Surrogate-model predictions for known or invented materials:

crystal, symmetry, method, ΔH_f [eV per atom]
CdBe₄Se₂S₃, No. 156, ML-r²SCAN+rVV10, -0.98